{"formula": "Pt2SnSi", "sg": "P21/m", "xc": "ML-r2SCAN meta-GGA", "second-order elastic constant C12 [GPa]": 132}
{"formula": "Mn₆RhAs₂", "sg": "P6̄2m", "xc": "ML-r2SCAN meta-GGA", "second-order elastic constant C12 [GPa]": 67}
{"formula": "La₄As₂N₂Se", "sg": "C2/m", "xc": "ML-r²SCAN+rVV10", "second-order elastic constant C12 [GPa]": 34}
{"formula": "CaNi4Ga4Al4", "sg": "I4/mmm", "xc": "ML-r2SCAN meta-GGA", "second-order elastic constant C12 [GPa]": 58}
{"formula": "Sc₅NiTe₂", "sg": "Pbam", "xc": "ML-r²SCAN+rVV10", "second-order elastic constant C12 [GPa]": 51}
{"formula": "KCoAs₃O₉", "sg": "P6̄c2", "xc": "ML-r²SCAN+U", "second-order elastic constant C12 [GPa]": 56}
{"formula": "AuMgPd₂B₂", "sg": "P3̄m1", "xc": "ML-r2SCAN meta-GGA", "second-order elastic constant C12 [GPa]": 126}
{"formula": "Hf2Rh3Ir3", "sg": "Pmmm", "xc": "ML-r2SCAN meta-GGA", "second-order elastic constant C12 [GPa]": 199}
{"formula": "Ba2Ir2P2B", "sg": "P2/m", "xc": "ML-r2SCAN meta-GGA", "second-order elastic constant C12 [GPa]": 56}
{"formula": "K₃SbSe₃", "sg": "P2₁/c", "xc": "ML-r²SCAN+rVV10", "second-order elastic constant C12 [GPa]": 11}
{"formula": "Zr₃Fe₈Zn", "sg": "R3m", "xc": "ML-r2SCAN meta-GGA", "second-order elastic constant C12 [GPa]": 87}
{"formula": "P₂Se", "sg": "P4/nmm", "xc": "ML-r²SCAN+rVV10", "second-order elastic constant C12 [GPa]": 52}
{"formula": "CaLaTi₂Ni₂Pd₂", "sg": "R3m", "xc": "ML-r2SCAN meta-GGA", "second-order elastic constant C12 [GPa]": 79}
{"formula": "Sc₅Fe₃Mo₅Ru₂", "sg": "P3̄m1", "xc": "ML-r2SCAN meta-GGA", "second-order elastic constant C12 [GPa]": 117}
{"formula": "Ba₃Sr₄Mg₈NiSn₈", "sg": "I4/mcm", "xc": "ML-r2SCAN meta-GGA", "second-order elastic constant C12 [GPa]": 20}
{"formula": "CaNi₉Si₂", "sg": "I4₁/amd", "xc": "ML-r2SCAN meta-GGA", "second-order elastic constant C12 [GPa]": 124}
{"formula": "TaTi₂FeWO₉", "sg": "Pnnm", "xc": "ML-r²SCAN+U", "second-order elastic constant C12 [GPa]": 138}
{"formula": "Lu₄Zr₃O₁₂", "sg": "P1̄", "xc": "ML-r2SCAN meta-GGA", "second-order elastic constant C12 [GPa]": 139}
{"formula": "Ti₄H₂CsN₃O₄", "sg": "P2₁/c", "xc": "ML-r²SCAN+rVV10", "second-order elastic constant C12 [GPa]": 46}
{"formula": "ScZrP₄In₂", "sg": "P3m1", "xc": "ML-r2SCAN meta-GGA", "second-order elastic constant C12 [GPa]": 56}
{"formula": "Zr₃Ni₄Ge₄", "sg": "Immm", "xc": "ML-r2SCAN meta-GGA", "second-order elastic constant C12 [GPa]": 119}
{"formula": "CoVMoO₆", "sg": "I4₁/amd", "xc": "ML-r²SCAN+U and HSE06", "second-order elastic constant C12 [GPa]": 125}
{"formula": "Y2MgCu16", "sg": "R3m", "xc": "ML-r2SCAN meta-GGA", "second-order elastic constant C12 [GPa]": 94}
{"formula": "CuMgCr₄Te₈", "sg": "F4̄3m", "xc": "ML-r2SCAN meta-GGA", "second-order elastic constant C12 [GPa]": 46}
{"formula": "TlHgRuCl₆", "sg": "C2", "xc": "ML-r²SCAN+rVV10", "second-order elastic constant C12 [GPa]": 17}
{"formula": "CaTeSi₂O₆", "sg": "C2/c", "xc": "ML-r²SCAN+U", "second-order elastic constant C12 [GPa]": 46}
{"formula": "Sr₆USi₃Ge₂P₃Pt₂₀", "sg": "P6̄m2", "xc": "ML-r2SCAN meta-GGA", "second-order elastic constant C12 [GPa]": 110}
{"formula": "Sc₂SiO", "sg": "R3̄m", "xc": "ML-r2SCAN meta-GGA", "second-order elastic constant C12 [GPa]": 79}
{"formula": "Zn15In12Cu5Au8", "sg": "Pma2", "xc": "ML-r2SCAN meta-GGA", "second-order elastic constant C12 [GPa]": 66}
{"formula": "Sr₂LaCoO₅", "sg": "P2₁/m", "xc": "ML-r²SCAN+U", "second-order elastic constant C12 [GPa]": 61}
{"formula": "Hf₂ZnGe₂", "sg": "C2/m", "xc": "ML-r2SCAN meta-GGA", "second-order elastic constant C12 [GPa]": 96}
{"formula": "Cu₃ZrO₅", "sg": "P2/c", "xc": "ML-r2SCAN meta-GGA", "second-order elastic constant C12 [GPa]": 111}